Machine-learning estimates for real and hypothetical materials (not calculations)

crystal	space group	functional	energy of formation [eV per atom]
La4Ge2N	P-3m1	ML-DFT-r2SCAN	-1.01
NiScLa4O10	I4	ML-r²SCAN+U	-3.12